Machine-learning estimates, not calculations

[ML-predicted r2SCAN+rVV10] Pd7Se2(001) [P21/c]/Zr(0001) [P63/mmc] interface: work per unit area to separate the interface into two free surfaces = 4.16 J m-2